Estimates, from a fitted model

# ML-estimated band gap [electron-volts]; ML-estimated incompressibility [GPa]; ML-estimated microhardness [GPa]
MgCr2GeS6, 1.49, 59, 4.66
La0.81Y0.19TaNO2, 1.90, 172, 11.4
CsAgP2O6, 4.44, 31.1, 3.24
Na2Ga2SiS6, 3.64, 29.2, 2.57
BMoBr, 1.42, 58, 5.7
CdAl4Sb4S0.7Se0.3, 1.48, 55, 3.21
MnFeS2O6, 3.39, 55, 3.56
BiOBr0.53I0.47, 1.85, 40.9, 1.38
Cs3Rb2Hg2Sb3S10, 2.44, 17.1, 0.86
Tm3Bi11Ag2S22, 0.97, 49.2, 1.56
Al1.03Ga0.97O3, 6.23, 225, 18.4
Ca2Hf2AsI8Br, 1.81, 17.7, 1.39
RbEuZnAg2O4, 2.41, 71, 4.05
Na2ZnGeSe4, 2.38, 28.6, 1.52
DyMgSiN3, 4.07, 156, 13.0
TlGd(MoO4)2, 3.30, 68, 3.41